A machine-learned model estimated all of the following values to approximate the stated functional; they are not calculations or measurements. Some random noise has been added.

Q: What is the surrogate HSE06 complex binding energy (sum of the two neutral formation energies minus that of the neutral pair) for the first-neighbour pair formed by the Mo interstitial and a substitutional Co atom in germanium? A: about 2.3 eV.
In surrogate r2SCAN, the segregation energy associated with Sn at a site normally held by Si at the Pt2Si (ThH2 type)/Si(111) interface (remark: an idealized interface) is 0.07 eV.
In the surrogate HSE06 description of the 1NN complex of an empty As lattice site with H occupying one As site in zinc-blende AlAs, the complex binding energy (sum of the two neutral formation energies minus that of the neutral pair) is about 1.4 eV.
For Pd(111) in contact with orthorhombic perovskite-type SrSnO3(001) across an interface containing N at an areal density of 2.2 nm^-2 (remark: this method failed a lab check: a work of adhesion's change between two substrates), the relaxed work of separation at the surrogate r2SCAN+rVV10 level of theory is 1.4 J/m2.
Surrogate HSE06 puts the defect binding energy (pair and separate parts all uncharged, positive means bound) for the Zn_i defect next to Ga substituting for Zn in wurtzite ZnO at about 0.1 eV.
Within the surrogate HSE06 approximation, the binding energy (neutral pair relative to its separate neutral parts, positive if bound) for the first-neighbour pair formed by the N_i defect and As at a site normally held by Ge in Ge (Fd-3m) takes the value about 0.89 eV.
In surrogate HSE06, the defect-pair binding energy associated with the nearest-neighbour configuration of one Nb atom in an interstitial position and one Cu atom in an interstitial position in quartz-type GeO2 (remark: all defects neutral) is about 1.17 eV.
[surrogate HSE06] The complex binding energy (sum of the two neutral formation energies minus that of the neutral pair) for the Zr interstitial and a single H atom replacing Ge on neighbouring sites in Ge (Fd-3m) is 2.6 eV.
The surrogate r2SCAN value of the interface segregation energy for an extra Mn atom between lattice sites in the interfacial region of Sc2Pt/Si(110) (remark: an idealized interface) is -1.3 eV.
